A fitted model's guesses for materials that may not exist

- orthorhombic La$_{2}$RhP in Amm2: ML-r2SCAN meta-GGA imaginary part of the interband dielectric function at 1.5 eV 21.3
- rhombohedral MgThN$_{2}$ in R-3m: ML-r2SCAN+rVV10 total magnetic moment per atom 0.000 μB/atom
- BiOF in P4/nmm: ML-r2SCAN+rVV10 stiffness coefficient c$_{44}$ 24.8 GPa
- MgRh3Al2 in P4/mmm: ML-r2SCAN meta-GGA average interband dielectric loss factor ε″ over the 800–2500 nm band 22.8
- tetragonal Sc$_{2}$Cu$_{3}$Ag in P4mm: ML-r2SCAN meta-GGA ħω_p (max) 4.57 eV
- La3Zr3N4 in P21/m: ML-r2SCAN+rVV10 first-moment Debye temperature 482 K
- Hf2PtZn in Amm2: ML-r2SCAN meta-GGA plasma frequency along the direction where it is lowest 2.95 eV
- Ti7MnBi6O25 in Pmm2, Nb on Ti's site: ML-HSE06 hybrid DFT (remark: further charges may be stable) donor ionization energy (+/0) 0.47 eV